Surrogate-model predictions

Q: What does ML-r2SCAN+rVV10 give for the interface between La(111) and ZnWO4(010) (remark: this method failed a lab check: a work of adhesion's change between two substrates)?
A: The work of separation is 1.84 J m⁻².

Q: What does ML-r2SCAN+rVV10 give for a chalcopyrite CuAlTe2(110)/cubic NbRuSb(110) stack?
A: The work of separation is 1.95 J m⁻².

Task: estimate the ML-r2SCAN+rVV10 result for a trigonal Co2AlSi2(0001)/hexagonal Co(0001) stack.
Answer: work of separation 3.78 J m⁻²

Task: estimate the ML-r2SCAN+rVV10 result for a rhombohedral Ti8C5(0001)/tetragonal HfO2(101) stack (remark: this method failed a lab check: work of separation).
Answer: work of separation 3.53 J m⁻²

Task: estimate the ML-r2SCAN+rVV10 result for a trigonal Ta2C(10-10)/tetragonal W5Si3(100) stack.
Answer: work of separation 4.09 J m⁻²

Task: estimate the ML-r2SCAN+rVV10 result for a rhombohedral NaYS2(10-14)/tetragonal ZnSnP2(110) stack.
Answer: work of separation 0.64 J m⁻²

Q: What does ML-r2SCAN+rVV10 give for a Ruddlesden-Popper Ca3Ti2O7(100)/rhombohedral Ba2NF(10-14) stack?
A: The work of separation is 1.39 J m⁻².

Task: estimate the ML-r2SCAN+rVV10 result for a fcc Pd(111)/rhombohedral KSmS2(10-14) stack (remark: this method failed a lab check: work of separation).
Answer: work of separation 1.5 J m⁻²

Q: What does ML-r2SCAN+rVV10 give for the interface between Ni(001) and ReO3(110) (remark: this method has passed no lab check, and failed one on pairs that react)?
A: The work of separation is 1.38 J m⁻².

Task: estimate the ML-r2SCAN+rVV10 result for a hexagonal HfB2(10-11)/cubic NbC(100) stack.
Answer: work of separation 2.95 J m⁻²

Q: What does ML-r2SCAN+rVV10 give for a tetragonal Fe2B(001)/cubic TlBr(100) stack (remark: this method failed a lab check: work of separation)?
A: The work of separation is 0.66 J m⁻².

Q: What does ML-r2SCAN+rVV10 give for a hexagonal Zr(0001)/tetragonal ScVO4(101) stack (remark: this method failed a lab check: work of separation)?
A: The work of separation is 2.69 J m⁻².